Source of all values: a machine-learned model estimating the named method's output, not calculations or measurements. Some random noise has been added.

Note that the estimated r2SCAN segregation energy (final minus initial energy as the dopant leaves the semiconductor interior for the best interface site) for Zr3Si2 on Ge(111) with Si on a host lattice site at the interface (remark: an idealized interface) is -0.31 eV.
With exchange and correlation described by estimated r2SCAN, the interface segregation energy (lowest-energy interface site minus semiconductor bulk site) for a single Au interstitial located at the Ge(111)/BaSi boundary (remark: an idealized interface) is about -2.9 eV.
The segregation energy (minimum dopant energy over interface sites minus its energy within the semiconductor) obtained with estimated r2SCAN for interstitial Mn at the plane of contact between V3Ge and SiGe(110) (remark: an idealized interface) is about -2.3 eV.
Q: What is the estimated r2SCAN segregation energy (minimum dopant energy over interface sites minus its energy within the semiconductor) for Mo at an interstitial site at the ScCo/Si(110) interface (remark: an idealized interface)? A: about -2.6 eV.
The table lists the estimated r2SCAN energy of segregation (dopant at the optimal interface site minus dopant in the semiconductor) for the amorphous HfO2/Si(001) interface with interstitial Zn (remark: an idealized interface; a learned potential made the glass) as -2.3 eV.
For interstitial S at the interface of GdSi2 on Ge(111) (remark: an idealized interface), the dopant segregation energy at the estimated r2SCAN level of theory is about -4.3 eV.
The short answer is that the estimated r2SCAN interface segregation energy (referenced to the dopant inside the semiconductor, negative if the best interface site attracts it) for a single Cr interstitial at the interface that Si(111) forms with TiN (remark: an idealized interface) is -2.81 eV.
Estimated r2SCAN predicts the interfacial segregation energy for an extra F atom between lattice sites at the interface between Hf3Ge2 and Si(001) (remark: an idealized interface) to be about -2.2 eV.
The estimated r2SCAN prediction for the interface segregation energy (referenced to the dopant inside the semiconductor, negative if the best interface site attracts it) of In on the Si sublattice at the interface that Si(110) forms with Ti3Cu4 (remark: an idealized interface) is -2.0 eV.
